Approximate values from a learned model for real and hypothetical materials (not calculations)

[ML-r2SCAN+rVV10] AlZr6N4(1 5 1) (Cmcm): surface energy = 2.19 J/m2
[an ML model of a learned potential] amorphous Si63Al30Y7 oxynitride with 40% N: density = 2.97 g/cm³
[ML-DFT (r2SCAN)] Sr3Zn2SbO9 (P-3m1): bulk modulus = 137 GPa
[ML-r2SCAN and r2SCAN+rVV10] ordered In0.875Ga0.125P (F-43m): static dielectric constant = 12.5
[ML-r2SCAN+rVV10 with HSE06 band edges] BaY2MnS5 (I4/mcm), Gd_Ba center (remark: further charges may be stable; 4f levels left out): transition level above valence band (+1/0) = 2.22 eV
[ML-DFT (r2SCAN)] K2TiTeO6 (Fm-3m) (remark: without LO-TO splitting): highest zone-center phonon = 778 cm-1
[an ML model of a dielectric-dependent hybrid + spin-orbit coupling] SrHfO3/KTaO3 on SrHfO3(001) (remark: this method failed a lab check): electron barrier from the first layer into the second = -2.37 eV
[ML-DFT (r2SCAN)] Ba3CrOs2O9 (P-3m1): plasma frequency = 1.30 eV